Approximate values from a learned model for real and hypothetical materials (not simulated directly)

FeB4 on ZnO(10-10) by ML-r2SCAN with HSE06 band edges (remark: this method failed a lab check) → n-type SBH -0.21 eV
Pa-3 PdAs2(100) on P63/mmc WS2(0001), fit 2 by ML-r2SCAN+rVV10 (remark: this method failed a lab check) → interface separation energy 0.32 J/m²
orthorhombic Bi2H2Br3Cl (space group Cmcm) by ML-r2SCAN+rVV10 → valence-band hole effective mass 1.02 m_0
tetragonal Ce4Si2O7S3 (space group I4_1/amd) by ML-DFT-r2SCAN → electron band mass 18.4 m_0